At the ML-r²SCAN with HSE06 band edges level, interstitial Ga in AgPS2 (Cm) (in the growth that favours it most) (remark: further charges may be stable) shows a midgap formation energy of 2.53 eV. According to an ML model of the study of a defect (r²SCAN, against HSE06's band edges), nitrogen substituting for oxygen in Ca₂ZnO₃ (P3̄m1) (remark: further charges may be stable) has a defect formation enthalpy at mid-gap EF under the growth conditions most favourable to the defect of 2.59 eV. At the ML-r²SCAN with HSE06 band edges level, In vacancy in Sr2InVO6 (P21/c) (in the growth that favours it most) (remark: further charges may be stable) shows a midgap formation energy of 2.25 eV. At the ML-r²SCAN with HSE06 band edges level, Te vacancy in BaAl2Te2Se2 (Cccm) (in the growth that favours it most) (remark: further charges may be stable) shows a midgap formation energy of 2.09 eV. According to an ML model of the study of a defect (r²SCAN, against HSE06's band edges), nickel substituting for germanium in ZnAl₂GeN₄ (I4̄2m) (remark: further charges may be stable) has a defect formation enthalpy at mid-gap EF under the growth conditions most favourable to the defect of 4.29 eV. According to ML-r²SCAN with HSE06 band edges, a boron self-interstitial in GaBN₂ (P3m1) (Δμ at the growth limit of lowest defect ΔHf) (remark: further charges may be stable) has a midgap formation energy of 4.97 eV. According to an ML model of the study of a defect (r²SCAN, against HSE06's band edges), interstitial Na in KZn4Sb3O12 (R3) (remark: further charges may be stable) has a defect formation enthalpy at mid-gap EF under the growth conditions most favourable to the defect of -0.03 eV. According to ML-r²SCAN with HSE06 band edges, C on O's site in In2O3 (Pbcn) (in the growth that favours it most) (remark: further charges may be stable) has a midgap formation energy of 2.15 eV. According to ML-r²SCAN+rVV10 with HSE06 band edges, N on S's site in BaPdS2 (Cmcm) (in the growth that favours it most) (remark: further charges may be stable) has a midgap formation energy of 3.25 eV. According to ML-r²SCAN with HSE06 band edges, an interstitial hydrogen atom in BaV₂TeO₈ (P2₁/c) (Δμ at the growth limit of lowest defect ΔHf) (remark: further charges may be stable) has a midgap formation energy of 0.45 eV. At the ML-r²SCAN+rVV10 with HSE06 band edges level, indium substituting for cadmium in Cd₃BeSe₄ (P4̄3m) (Δμ at the growth limit of lowest defect ΔHf) (remark: further charges may be stable) shows a midgap formation energy of -0.30 eV. According to ML-r²SCAN with HSE06 band edges, a vacancy on the indium sublattice in AgMg₂InTe₄ (P4̄2m) (Δμ at the growth limit of lowest defect ΔHf) (remark: further charges may be stable) has a midgap formation energy of 2.28 eV. According to ML-r²SCAN with HSE06 band edges, Sn on Bi's site in Bi2Si3O9 (P63/m) (in the growth that favours it most) (remark: further charges may be stable) has a midgap formation energy of 1.50 eV. At the ML-r²SCAN+rVV10 with HSE06 band edges level, nitrogen substituting for selenium in CsTbZnSe₃ (Cmcm) (Δμ at the growth limit of lowest defect ΔHf) (remark: further charges may be stable) shows a midgap formation energy of 1.40 eV. According to ML-r²SCAN with HSE06 band edges, Te on Sb's site in Ca4Sb2O9 (P21/c) (in the growth that favours it most) (remark: further charges may be stable) has a midgap formation energy of 0.13 eV. At the ML-r²SCAN with HSE06 band edges level, a tungsten self-interstitial in Bi₂W₃O₁₂ (Pbcn) (Δμ at the growth limit of lowest defect ΔHf) (remark: further charges may be stable) shows a midgap formation energy of 3.39 eV. At the ML model of the study of a defect (r²SCAN, against HSE06's band edges, with one trapped carrier's self-interaction removed) level, an interstitial gallium atom in orthorhombic perovskite barium titanate (remark: further charges may be stable) shows a defect formation enthalpy at mid-gap EF under the growth conditions most favourable to the defect of 1.68 eV. According to an ML model of the study of a defect (r²SCAN+rVV10, against HSE06's band edges), an interstitial iron atom in bismuth sulfide (Pnma) (remark: further charges may be stable) has a defect formation enthalpy at mid-gap EF under the growth conditions most favourable to the defect of 0.10 eV. According to ML-r²SCAN with HSE06 band edges, Co on In's site in In2S3 (R-3c) (in the growth that favours it most) (remark: further charges may be stable) has a midgap formation energy of 1.08 eV. At the ML model of the study of a defect (r²SCAN, against HSE06's band edges) level, an interstitial hydrogen atom in Zn₂La₃AlO₈ (R3̄m) (remark: further charges may be stable) shows a defect formation enthalpy at mid-gap EF under the growth conditions most favourable to the defect of 0.48 eV. According to ML-r²SCAN with HSE06 band edges, an interstitial copper atom in ZnWN₂ (P6₃/mmc) (Δμ at the growth limit of lowest defect ΔHf) (remark: further charges may be stable) has a midgap formation energy of 4.97 eV. At the ML-r²SCAN+rVV10 with HSE06 band edges level, scandium substituting for cerium in CeCd₃P₃ (P6₃/mmc) (Δμ at the growth limit of lowest defect ΔHf) (remark: further charges may be stable) shows a midgap formation energy of 0.99 eV. At the ML-r²SCAN with HSE06 band edges level, a vacancy on the oxygen sublattice in Sr₂ThSi₈O₂₀ (I422) (Δμ at the growth limit of lowest defect ΔHf) (remark: further charges may be stable) shows a midgap formation energy of 1.15 eV. At the ML-r²SCAN with HSE06 band edges level, interstitial Sc in Sc2Se3 (P-1) (in the growth that favours it most) (remark: further charges may be stable) shows a midgap formation energy of -1.14 eV.